These calculated values have been blurred a little, so none is exact

Q: What does approximate HSE06 give for the nitrogen-magnesium pair (N(O)–Mg(Hf)) in HfO2 (hafnium oxide) (space group Pca21) (remark: the host may rearrange around Mg_Hf–N_O(+5); Mg_Hf–N_O(+5) may not be converged; the host may rearrange around Mg_Hf(0); the host may rearrange around N_O(+5); N_O(+5) may not be converged)?
A: The complex binding energy (Mg(Hf) (q = 0) + N(O) (q = +5) ⇌ (Mg(Hf)–N(O)) (q = +5), positive = bound) is 3 eV.